ML-HSE predicts that Mn2SiGe2 (R-3m) has a predicted band gap of 0.00 eV.